Estimated by a model fitted to DFT

the NiGe(111)–Mg(0001) interface was studied in surrogate r2SCAN+rVV10 (remark: this method has passed no lab check, and failed one on pairs that react), where its work of separation equals 1.77 J/m². Pm-3m RuAl(100) on I41/a BaAu2O4(110) was studied in surrogate r2SCAN+rVV10 (remark: this method failed a lab check: work of separation), where its work of separation equals 3.51 J/m². Within surrogate r2SCAN+rVV10, the PtSi(100) (Pnma)/LaS(100) (Fm-3m) interface is found to have a work of separation of 2.09 J/m². Within surrogate r2SCAN+rVV10, the RuO2(101) (P4_2/mnm)/Na(110) (Im-3m) interface is found to have a work of separation of 1.96 J/m². the Cu(110) (Fm-3m)/ScGe2(010) (Cmcm) interface was studied in surrogate r2SCAN+rVV10, where its work of separation equals 2.67 J/m². P42/mnm IrO2(101) on Pnma Sr2Sn(101) was studied in surrogate r2SCAN+rVV10 (remark: this method failed a lab check: work of separation), where its work of separation equals 2.98 J/m². Within surrogate r2SCAN+rVV10, the KTaO3(110)–Tl(0001) interface (remark: this method failed a lab check: a work of adhesion's change between two substrates) is found to have a work of separation of 0.56 J/m². the TaNi3(100) (Pmmn)/YVO4(110) (I4_1/amd) interface was studied in surrogate r2SCAN+rVV10 (remark: this method failed a lab check: work of separation), where its work of separation equals 1.55 J/m². Within surrogate r2SCAN+rVV10, the Bi(0001) (R-3m)/AgCuS(001) (Cmcm) interface (remark: this method failed a lab check: work of separation) is found to have a work of separation of 0.6 J/m². the Nb6C5(021) (C2/m)/BaSiO3(001) (P2_12_12_1) interface was studied in surrogate r2SCAN+rVV10 (remark: this method failed a lab check: work of separation), where its work of separation equals 1.56 J/m². the ScPt(110) (Pm-3m)/LaCrO3(001) (Pnma) interface was studied in surrogate r2SCAN+rVV10 (remark: this method failed a lab check: work of separation), where its work of separation equals 2.74 J/m². Within surrogate r2SCAN+rVV10, the CdF2(110)–Ag(001) interface (remark: this method failed a lab check: a work of adhesion's change between two substrates) is found to have a work of separation of 0.93 J/m². the TiCoSb(110) (F-43m)/TlBr(100) (Pm-3m) interface was studied in surrogate r2SCAN+rVV10, where its work of separation equals 0.64 J/m². Within surrogate r2SCAN+rVV10, the InPO4(011) (Cmcm)/CaMg2As2(0001) (P-3m1) interface is found to have a work of separation of 1.36 J/m². the HoHg(100) (Pm-3m)/Ni3Se2(10-11) (R32) interface was studied in surrogate r2SCAN+rVV10, where its work of separation equals 2.76 J/m². Within surrogate r2SCAN+rVV10, the C(110) (Fd-3m)/MnS(100) (Fm-3m) interface is found to have a work of separation of 1.54 J/m².